Wherever a method is named below, the value is a machine-learned estimate of what it would give, not a calculation or measurement. Some random noise has been added.

We consider an interface between Cd and Si(110) containing the Pd interstitial (remark: an idealized interface), for which the surrogate r2SCAN segregation energy per dopant atom is -1.5 eV.
Turning to the complex formed when interstitial Ti joins a vacancy with two Ge on neighbouring lattice sites in Si (Fd-3m) (remark: all defects neutral), the surrogate HSE06 stepwise interstitial binding energy amounts to about 3.16 eV.
Estimated defect-pair binding energy (all species neutral, positive for attraction) for a single Al atom replacing Ge directly beside one Fe atom in place of a host Ge atom in SiGe (F-43m) (surrogate HSE06): 0.1 eV.
[surrogate HSE06] The association energy (energy released on pairing, with all species neutral) for the Zr_Cu substitutional defect with Ba occupying one Cu site as its nearest neighbour in Cu2O (Pn-3m) is 1.51 eV.
The surrogate HSE06 number for the complex binding energy (sum of the two neutral formation energies minus that of the neutral pair) of As substituting for O and Se occupying one O site on neighbouring sites in quartz-type GeO2 is 0.3 eV.
Checked the surrogate HSE06 binding energy of the added interstitial for the vacancy-dopant cluster BV in Si after capturing an interstitial Pd atom (remark: all defects neutral) and got about 4.4 eV.
Turning to a single Bi atom replacing Si in the first coordination shell of one Na atom in an interstitial position in silicon, the surrogate HSE06 pair dissociation energy (energy needed to split the neutral pair into isolated neutral defects) amounts to 0.10 eV.
For the binding energy (separated minus paired, all defects neutral) of a vacancy on the Mo sublattice with the Li adatom as its nearest neighbour in monolayer MoS2, surrogate HSE06 yields 3.0 eV.
If you need the film-substrate work of separation (including relaxation, with the impurity remaining on the surface where it is more stable) for the Rh(111)/PtSi(011) (MnP structure) boundary decorated with 3.9e14 atoms/cm² of S (remark: this method has passed no lab check, and failed one on pairs that react), surrogate r2SCAN+rVV10 gives about 2.24 J/m².
Next is a pair of adjacent defects in SiGe, ordered as zinc blende (the real alloy is random) comprising C substituting for Ge and Co on the Ge sublattice, where surrogate HSE06 puts the pairing energy (isolated neutral defects minus neutral pair, positive if bound) at 0.5 eV.
Q: What is the surrogate HSE06 neutral binding energy (referenced to the two isolated neutral defects, positive if pairing is favoured) for substitutional Br on the O site immediately neighbouring the Au_i defect in bixbyite Sc2O3? A: 2.4 eV.
The surrogate HSE06 neutral-pair binding energy (positive when the pair is more stable than its separate neutral parts) for one Bi atom in place of a host O atom immediately neighbouring an extra Pt atom between lattice sites in InGaZnO4 (P2/m) is about 1.9 eV.
